ZnZr(TeO₄)₃ (space group No. 161); ML-r2SCAN; phonon contribution to the Helmholtz free energy (T = 50 K) 71 meV/atom
Ta₄O₅ (space group No. 72); ML-r2SCAN; phonon contribution to the Helmholtz free energy (T = 50 K) 63 meV/atom
La₄Tb₃Al₉N₁₆ (space group No. 62); ML-r2SCAN; phonon contribution to the Helmholtz free energy (T = 50 K) 76 meV/atom
ScNb₂Pd₁₃ (space group No. 1); ML-r2SCAN; phonon contribution to the Helmholtz free energy (T = 50 K) 27 meV/atom
Rb₂Pt₃Se₄ (space group No. 69); ML-r²SCAN+rVV10; phonon contribution to the Helmholtz free energy (T = 50 K) 21 meV/atom
ZnRh₂SiS₆ (space group No. 12); ML-r²SCAN+rVV10; phonon contribution to the Helmholtz free energy (T = 50 K) 49 meV/atom
LiZnO₂ (space group No. 12); ML-r2SCAN; phonon contribution to the Helmholtz free energy (T = 50 K) 63 meV/atom
MgRuF₆ (space group No. 148); ML-r²SCAN+U; phonon contribution to the Helmholtz free energy (T = 50 K) 58 meV/atom